Values estimated by a neural network for materials that may not exist

1. orthorhombic MgCaCl4 [No. 36]: ML-r2SCAN ion-clamped dielectric constant 2.80
2. orthorhombic CaGeSe2 [No. 31]: ML-r2SCAN ion-clamped dielectric constant 11.2